ML-r²SCAN+rVV10 gives glassy Ga2O3–In2O3–ZnO (30 mol% Ga2O3, 23.8 mol% In2O3, 46.2 mol% ZnO) (remark: a learned potential made the glass) a volumetric mass density of 5.89 g/cc.
ML-r²SCAN+rVV10 with HSE06 band edges predicts that P42/nmc HfO2(001) on R-3 MgTiO3(10-14), fit 3 has a valence band offset (HfO2 relative to MgTiO3) of -0.01 eV.
ML-r²SCAN+rVV10 gives a film of Ti3InN(100) [Pm-3m] on AlAs(111)A [F-43m], fit 2 (remark: this method failed a lab check) a work of interfacial separation of 2.26 J/m^2.
ML-DFT-HSE06 predicts that CsSrAs (space group No. 62) has an estimated electronic band gap of 1.99 eV.
ML-DFT-HSE06 gives BiSb3F20 (space group No. 5) a high-frequency relative permittivity of 2.15.
ML-r²SCAN, quasi-harmonic to first order gives MgPtO3 (space group No. 63) a mean linear thermal expansion coefficient at room temperature from r2SCAN of 9.0 10⁻⁶/K.
ML-RPBE predicts that the RbZn (100) surface (space group No. 38) has a H adsorption energy (RPBE) of 0.01 eV.
ML-r²SCAN+rVV10 with HSE06 band edges gives the Li vacancy in chalcopyrite LiAlTe2 (remark: further charges may be stable) an acceptor ionization energy (0/-) of 0.53 eV.
ML-RPBE gives the (02-21) surface of BaCu2Ga (space group R-3m) a N adsorption energy (RPBE) of -0.10 eV.
ML-DFT-r2SCAN predicts that glassy (La2O3)0.399(SiO2)0.551(Y2O3)0.051 (remark: a learned potential made the glass) has a formation energy per atom of -3.47 eV atom⁻¹.
an ML model of a dielectric-dependent hybrid+SOC gives the interface of AgNbO3 with CaxPb1−xSnO3 (x = 0.5), (001) orientation, at the in-plane lattice constant of AgNbO3 (remark: this method failed a lab check) a conduction band offset (Ca0.5Pb0.5SnO3 relative to AgNbO3) of 1.35 eV.
ML-DFT-r2SCAN predicts that W9O2Ta4 (space group C2/m) has a compression modulus of 287 GPa.
ML-r²SCAN+U gives Ac2AlVO6 (space group No. 12) a direction-averaged coefficient of linear thermal expansion (CLTE) at room temperature of 8.7 10⁻⁶/K.
ML-DFT-r2SCAN predicts that the RhGeBr5 (10-2) surface (space group No. 14) has a VBM depth below vacuum of 6.54 eV.
ML-r²SCAN+rVV10 predicts that bilayer Na2Hf(OH)6 (remark: this method failed a lab check) has an interlayer separation energy of 0.456 J/m^2.
ML-r²SCAN+U gives CdAu2O4 (space group No. 141) a shear modulus of 20.8 GPa.
ML-DFT-r2SCAN gives CuGa3P2Se2 (space group No. 115) an ε(0) of 11.7.
ML-DFT-r2SCAN gives the EuAuIn4 (011) surface (space group No. 63) a work function φ of 3.74 eV.
ML-DFT-HSE06 predicts that Ge6H8MgO4 (space group No. 15) has a high-frequency relative permittivity of 3.91.
ML-DFT-r2SCAN gives Au2PdIn (space group No. 123) an enthalpy of formation of -0.27 eV atom⁻¹.
ML-r²SCAN+rVV10 gives glassy (Al2O3)0.923(MgO)0.077 (remark: a learned potential made the glass) a formation energy per atom of -3.22 eV atom⁻¹.
ML-DFT-r2SCAN predicts that Cu2W2Sb (space group No. 127) has an enthalpy of formation of 0.26 eV atom⁻¹.
ML-DFT-r2SCAN predicts that Li2TlAg2BSe2S4 (space group No. 166) has an estimated electronic band gap of 0.14 eV.
ML-DFT-r2SCAN gives SrPtSbO6 (space group P312) an enthalpy of formation of -1.59 eV atom⁻¹.